## CsGdMgS3 (Cmcm), N on S's site
ML-hybrid DFT (HSE06) results
remark: further charges may be stable
(0/1-) CTL above the VBM: 1.14 eV

## cobalt ditelluride (CoTe2) (#58)
ML-r2SCAN, quasi-harmonic to first order results
direction-averaged linear expansion coefficient α_L(300 K) computed with the r2SCAN functional: 12.7 ppm/°C